* cubic PbS (100) grown on tetragonal BaTiO3 (110), coincidence cell 3: ML-r2SCAN+rVV10 with HSE06 band edges barrier height for holes going from PbS to BaTiO3 2.70 eV
* orthorhombic CaSO4 (100) grown on monoclinic Ga2O3 (100): ML-r2SCAN+rVV10 with HSE06 band edges barrier height for holes going from CaSO4 to Ga2O3 -0.77 eV
* cubic BaSnO3 (100) grown on rhombohedral GeSb2Te4 (0001), coincidence cell 2: ML-r2SCAN+rVV10 with HSE06 band edges barrier height for holes going from BaSnO3 to GeSb2Te4 -1.68 eV
* I41/amd YPO4(100) on I-42d CuInS2(101): ML-r2SCAN+rVV10 with HSE06 band edges barrier height for holes going from YPO4 to CuInS2 -3.42 eV
* R-3 MgTiO3(0001) on Cmcm Ta3N5(001): ML-r2SCAN+rVV10 with HSE06 band edges barrier height for holes going from MgTiO3 to Ta3N5 -2.87 eV
* hexagonal BaAgP (10-10) grown on trigonal Tm2O2S (0001): ML-r2SCAN+rVV10 with HSE06 band edges (remark: 4f levels left out) barrier height for holes going from BaAgP to Tm2O2S 2.58 eV
* tetragonal InGaAs2 (100) [zincblende (110)] grown on tetragonal AgGaSe2 (101): ML-r2SCAN+rVV10 with HSE06 band edges barrier height for holes going from InGaAs2 to AgGaSe2 0.61 eV
* P4/nmm CaHBr(001) on I-42d AgInS2(101): ML-r2SCAN+rVV10 with HSE06 band edges barrier height for holes going from CaHBr to AgInS2 -1.16 eV
* B1 MgO (100) grown on rhombohedral CrGeTe3 (0001): ML-r2SCAN+rVV10 with HSE06 band edges barrier height for holes going from MgO to CrGeTe3 -1.26 eV
* P-3m1 Mg3Sb2(0001) on P-4m2 InGaP2(100) [zincblende (110)]: ML-r2SCAN+rVV10 with HSE06 band edges barrier height for holes going from Mg3Sb2 to InGaP2 0.55 eV
* cubic ZnTe (110) grown on rhombohedral Ga2O3 (0001): ML-r2SCAN+rVV10 with HSE06 band edges barrier height for holes going from ZnTe to Ga2O3 2.59 eV
* cubic NaF (100) grown on orthorhombic BeSiN2 (010): ML-r2SCAN+rVV10 with HSE06 band edges barrier height for holes going from NaF to BeSiN2 -4.23 eV
* cubic SrTiO3 (110) grown on hexagonal ZnS (10-10): ML-r2SCAN+rVV10 with HSE06 band edges barrier height for holes going from SrTiO3 to ZnS -1.50 eV
* orthorhombic Na2PtO2 (011) grown on cubic ScNiSb (110): ML-r2SCAN+rVV10 with HSE06 band edges barrier height for holes going from Na2PtO2 to ScNiSb -2.04 eV
* antifluorite Na2Te (111) grown on cubic CsPbF3 (110): ML-r2SCAN+rVV10 with HSE06 band edges barrier height for holes going from Na2Te to CsPbF3 0.70 eV
* cubic GaAs (110) grown on orthorhombic Sr3P4 (110), coincidence cell 2: ML-r2SCAN+rVV10 with HSE06 band edges barrier height for holes going from GaAs to Sr3P4 0.05 eV